# Predictions of a model fitted to DFT for possibly hypothetical materials (not first-principles results)

We ran ML-DFT-r2SCAN on LaLiPN (P4/nmm) and found that its product of resistivity and mean free path is 46 ×10⁻¹⁶ Ω m². When ZnGa2SnO6 (R3) is calculated with ML-DFT-r2SCAN, the hole effective mass including the polaron correction is 10 m_0. When KCaYCl6 (P-31c) is calculated with ML-r²SCAN+rVV10, the ab-plane effective electron mass is 6 m_0. We ran ML-r²SCAN shifted to the HSE06 gap on ordered Rb0.5K0.5ClF (I4mm) and found that its refractive index along the c axis at 589 nm is 2.0. When CaIr4Sn6 (Pnma) is calculated with ML-DFT-r2SCAN, the interband part of Im ε(ω) at a photon energy of 1 eV is 14. When FeBe15Sn16Sb16As16 (P1) is calculated with ML-r²SCAN+rVV10, the E_coh per atom is 3.4 eV/atom. When GaSi64 (P-43m) is calculated with ML-DFT-r2SCAN, the E_coh per atom is 4.6 eV/atom. We ran ML-r²SCAN+rVV10 shifted to the HSE06 gap on Tb4Mg3InS11 (P1) and found that its zero-frequency electronic birefringence Δn(0) is 0.3. When Tl4V2O7 (P-3m1) is calculated with ML-DD-r²SCANH with spin-orbit coupling, the E_g^dir − E_g (DD-r2SCANH) is 0.09 eV. We ran ML-r²SCAN shifted to the HSE06 gap on Ba2Ag2TeSCl2 (P4mm) and found that its predicted energy difference ΔE (absorption onset minus band gap) is 0.18 eV. We ran ML-DFT-r2SCAN on Sn2O3F (P321) and found that its E_coh per atom is 4.5 eV/atom. We ran ML-DFT-r2SCAN on MgTi2Co4Ni6 (P-1) and found that its μ_0M is 0.54 T.